ML-r2SCAN meta-GGA gives amorphous Mg49Ti27La18Al6 oxide (remark: a learned potential made the glass) a low-frequency dielectric constant of 17.3.
ML-r2SCAN meta-GGA gives glassy HfO2-Al2O3-Ta2O5-ZrO2 (22.9 mol% Al2O3, 20 mol% Ta2O5 and 11.4 mol% ZrO2, balance HfO2) (remark: a learned potential made the glass) a low-frequency dielectric constant of 15.9.
ML-r2SCAN meta-GGA predicts that amorphous Ge36Se52Ga12 (remark: a learned potential made the glass) has a low-frequency dielectric constant of 17.2.
ML-r2SCAN meta-GGA predicts that glassy Ge93Si7 (remark: a learned potential made the glass) has a low-frequency dielectric constant of 21.8.
ML-r2SCAN meta-GGA gives glassy La2O3-Ga2O3-WO3-SiO2 (20.5 mol% WO3, 13.7 mol% Ga2O3 and 8.5 mol% SiO2, balance La2O3) (remark: a learned potential made the glass) a low-frequency dielectric constant of 21.2.
ML-r2SCAN meta-GGA predicts that glassy GeO2/SiO2/Ta2O5-doped HfO2 (7.2 mol% GeO2, 4.1 mol% SiO2 and 3.1 mol% Ta2O5) (remark: a learned potential made the glass) has a low-frequency dielectric constant of 17.5.
ML-r2SCAN meta-GGA gives glassy In2O3-MgO (47.1 mol% In2O3, balance MgO) (remark: a learned potential made the glass) a low-frequency dielectric constant of 14.1.
ML-r2SCAN meta-GGA predicts that amorphous Zr94Ge4Hf2 oxide (remark: a learned potential made the glass) has a low-frequency dielectric constant of 23.4.
ML-r2SCAN meta-GGA predicts that glassy SiO2-B2O3-K2O (25.8 mol% B2O3 and 3.2 mol% K2O, balance SiO2) (remark: a learned potential made the glass) has a low-frequency dielectric constant of 3.98.
ML-r2SCAN meta-GGA gives glassy Al2O3/SrO-doped SiO2 (9.9 mol% Al2O3 and 6.6 mol% SrO) (remark: a learned potential made the glass) a low-frequency dielectric constant of 4.88.
ML-r2SCAN meta-GGA gives glassy SnO2-SiO2-GeO2 (29 mol% SiO2 and 25 mol% GeO2, balance SnO2) (remark: a learned potential made the glass) a low-frequency dielectric constant of 8.9.
ML-r2SCAN meta-GGA predicts that amorphous B72Ge28 oxide (remark: a learned potential made the glass) has a low-frequency dielectric constant of 4.09.